Surrogate-model predictions

A nearest-neighbor pair of Sc replacing a Si atom and substitutional Cl on the C sublattice in 4H-SiC (space group P63mc) was studied in ML-HSE06 (remark: shallow levels aren't counted), where its +1/0 level, VBM-referenced equals 2.6 eV.